Values estimated by a neural network:

Calculations on a-Al2O3 with a largely disordered Al3Ir overlayer, with 4.5 interfacial O atoms per nm² with ML-DFT (r2SCAN) (remark: a learned potential made the glass) yield a work of adhesion W_ad for rigid separation of 2.9 J/m^2. With ML-hybrid DFT (HSE06), we obtain for Pa2O4Se (R-3m, No. 166) an estimated band-gap energy of 1.5 eV. Calculations on a (3 1 1)-oriented surface of Ba2AlSbO6 (Fm-3m, No. 225) (from the bulk band edges) with ML-hybrid DFT (HSE06) yield an ionization potential of 5.9 eV. With ML-r2SCAN+rVV10, we obtain for P-3m1 Ba5Ta4O15(0001) on P42/mnm MgF2(100) (remark: this method failed a lab check) a work of separation per unit area of 0.3 J/m^2.